Surrogate-model predictions

{"compound": "tetragonal ZrO2", "system": "Cr on interstitial sites, q = +3", "method": "ML-estimated r2SCAN", "migration barrier [eV]": 2.4}
{"compound": "ZnTe", "space_group": "F-43m", "system": "Zr migration by the interstitial mechanism, zinc-blende, charge +2", "method": "ML-r2SCAN", "diffusion barrier [eV]": 1.45}
{"compound": "HfZrO4", "space_group": "Pc", "system": "Mn atom at an interstitial site [+3], ordered ferroelectric", "method": "surrogate r2SCAN", "migration barrier [eV]": 2.13}
{"compound": "rutile TiO2", "system": "nearest-neighbour configuration of a single Be atom replacing Ti and the Co interstitial", "method": "ML-HSE06", "binding energy of the complex formed via Be_Ti(0) + Co_i(+3) → Be_Ti–Co_i(+3) [eV]": 1.21}
{"compound": "silicon", "system": "Ag on Si's site next to interstitial Cu", "method": "ML-estimated HSE06", "remark": "shallow levels aren't counted", "(+1/0) level measured from the valence band maximum [eV]": 0.41}
{"compound": "β-Si3N4", "system": "nearest-neighbor pair of a Ti atom occupying a Si site and Re replacing a Si atom", "method": "surrogate HSE06", "binding energy (positive if they attract) (Fermi level at mid-gap) [eV]": 0.44}
{"compound": "fluorite CaF2", "system": "Ge on Ca's site next to Ge on Ca's site", "method": "ML-estimated HSE06", "charge-conserving binding energy for Ge_Ca(0) + Ge_Ca(0) → Ge_Ca–Ge_Ca(0) [eV]": 1.11}
{"compound": "Ge", "space_group": "Fd-3m", "system": "Hf_Ge bound to a nearest-neighbour Ge vacancy in the +1 charge state, diamond-cubic", "method": "estimated r2SCAN", "kinetic barrier to long-range diffusion [eV]": 1.73}